Surrogate-model predictions

[ML-HSE06] ferroelectric orthorhombic HfO2, Lu_Hf substitutional defect paired with the N_O substitutional defect at nearest-neighbour distance: equilibrium binding energy at mid-gap = -0.39 eV